Predictions of a model fitted to DFT for real and hypothetical materials (not simulated directly):

RbAsS₆ [Pc] by ML-r2SCAN+rVV10 -> ΔH<sub>f</sub> -0.37 eV per atom